lanthanum tantalate (100)/sodium iodide (100), fit 2 by ML-r²SCAN+rVV10 → shortest interfacial contact distance 2.3 Å
CsIn₃Se₄Te₂Tl₂ in No. 140 by ML-r²SCAN+rVV10 → density 6.4 g/cm³
intermetallic YAg in No. 2 by ML-r²SCAN → average imaginary part of the interband relative permittivity (800–2500 nm) 40
GeO₅Y₂ in No. 14 by ML-r²SCAN → ionic permittivity 9
ZnAu₂F₈ (zinc gold fluoride) in No. 146, at 300 kelvin by ML-r²SCAN → κ_lat (grain size 100 nm) 1.2 W m-1 K-1
Ca₄SSe₃ in No. 121 by ML-r²SCAN shifted to the HSE06 gap → long-wavelength birefringence 0.008
Sb₃Se₆Tb in No. 11 by ML-r²SCAN+rVV10 (remark: 4f levels left out) → predicted Eg (direct) 0.9 eV
Y₂ZrInN (yttrium zirconium indium nitride) in No. 186 by ML-r²SCAN → reflectivity at 650 nm 51 %